# Properties predicted by machine learning for known or invented materials

ML-r2SCAN meta-GGA predicts that CdBe4S5 [#82] has a predicted band gap of 3.60 eV.
ML-r2SCAN meta-GGA gives Rb6Fe16Si2P3Pt6 [Cmmm] a predicted band gap of 0.00 eV.
ML-r2SCAN meta-GGA predicts that MnAlSi2 [Cmmm] has a predicted band gap of 0.00 eV.
ML-r2SCAN+rVV10 predicts that InSn2Bi [#123] has a predicted band gap of 0.00 eV.
ML-r2SCAN meta-GGA gives Lu2Se2S [#38] a predicted band gap of 1.43 eV.
ML-r2SCAN meta-GGA predicts that Mg4CoInSn [#63] has a predicted band gap of 0.00 eV.
ML-r2SCAN meta-GGA predicts that Zr8Al40Pd7Pt [#81] has a predicted band gap of 0.00 eV.
ML-r2SCAN meta-GGA gives MgAu2Sn [Pm] a predicted band gap of 0.00 eV.